Rough figures, taken from calculations and perturbed at random

- monoclinic HfO2, single Si atom replacing Hf directly beside Nb substituting for Hf: approximate HSE06 neutral complex dissociation energy -0.21 eV
- alpha-Al2O3 (R-3c), C at an Al site: approximate HSE06 (remark: the host may rearrange around C_Al(-3)) (-1/-3) level measured from the valence band maximum 6.08 eV
- wurtzite GaN, interstitial As, q = +3: approximate HSE06 kinetic barrier to long-range diffusion (within the (0 0 1) plane) 0.77 eV
- 2H-AlN, Ca on Al's site next to O on N's site: approximate HSE06 (remark: at or just beyond a band edge in HSE06) transition level below conduction band (0/-2) -0.57 eV
- 4H-SiC, C on Si's site next to interstitial F: approximate HSE06 (remark: C_Si–F_i can rearrange into a lower defect) binding energy (positive if they attract) (Fermi level at the conduction band's bottom) 0.11 eV